The following values are all machine-learning estimates of the named functional's results, rather than calculations or measurements. Some random noise has been added.

Modelling a single B interstitial trapped by the vacancy-centred SbV cluster in Ge with estimated HSE06, one finds that the incremental binding energy (separate cluster and interstitial minus the combined complex, all neutral) is about 5.25 eV.
For Si containing interstitial B attached to a vacant site bordered by three Se in substitutional positions (remark: all defects neutral), the interstitial-to-cluster binding energy at the estimated HSE06 level of theory is 1.41 eV.
With exchange and correlation described by estimated HSE06, the total binding energy (neutral cluster relative to all its separate neutral parts, positive if bound) for a vacancy whose nearest neighbours include three Se and one Sn in α-germanium is about 6.96 eV.
With the estimated HSE06 functional, the association energy (neutral defects, isolated defects minus complex) for the Cr-Ta pair (Cr_Si–Taᵢ) in zinc-blende Si₀.₅Ge₀.₅ (ordered arrangement of the alloy atoms) works out to 2.8 eV.
The estimated HSE06 functional places the association energy (neutral pair from neutral constituents, positive = bound) for Ag in an interstitial position next to a Zr atom occupying a Si lattice site in zinc-blende SiGe (F-43m, No. 216, ordered mixed crystal) at 2.0 eV.
According to estimated HSE06, the stepwise interstitial binding energy for the C2V complex in diamond cubic Si (Fd-3m) with the Ta_i defect attached (remark: all defects neutral) equals 4.5 eV.
System: the Au–Cu complex (Au$_\text{i}$–Cu$_\text{Si}$) in zinc blende GeSi (chemically ordered alloy); functional: estimated HSE06; pair binding energy (energy released on pairing) for neutral pair from neutral constituents: 1.6 eV.
We consider Pd on Si's site next to Zr on Si's site in zinc-blende SiGe (F-43m, an ordered alloy), for which the estimated HSE06 pairing energy (neutral pair from neutral constituents, positive means attraction) is about 1.34 eV.
For a lattice vacancy next to a substitutional silver impurity (V_Si–Ag_Si) in silicon-I, estimated HSE06 gives the E_bind for neutral defects (energy cost of separating the pair) as about 2.31 eV.
Q: What is the estimated HSE06 total complex binding energy (summed formation energies of the neutral constituents minus that of the neutral cluster) for the vacancy-centred AlSnV cluster in Si-I? A: 2.4 eV.
For the binding energy of the complex (positive means attraction) for neutral pair from neutral constituents for S on Ge's site next to Zr on Ge's site in zinc-blende SiGe (F-43m, an ordered alloy), the estimated HSE06 value is 1.0 eV.
The value we adopt for the estimated HSE06 total neutral-cluster binding energy of the vacancy-centred SeS3V cluster in diamond cubic elemental silicon is 10.87 eV.
Estimated HSE06 puts the binding energy (positive if they attract) (between neutral defects) for Nb on Si's site next to Y on Si's site in diamond cubic Si (Fd-3m) at 3.8 eV.
Estimated HSE06 | C_Ge-Sr_Ge in diamond-cubic germanium | binding energy Eb (neutral defects, positive = bound) | about 1.08 eV
As for the Ga-Li pair (Ga_{Ge}–Li_{Ge}) in diamond-cubic germanium (Fd-3m, no. 227), the binding energy of the complex (positive means attraction) for neutral defects with estimated HSE06 comes out at about 0.7 eV.
For reference, the estimated HSE06 interstitial detachment energy (cost of moving the added interstitial far from the cluster, all species neutral) for interstitial Al added to the Sb4V complex in diamond-cubic Ge (Fd-3m) is 2.77 eV.
For the W_i defect trapped by the vacancy-centred Sn4V cluster in α-germanium, the incremental binding energy (separate cluster and interstitial minus the combined complex, all neutral) at the estimated HSE06 level of theory is about 2.0 eV.
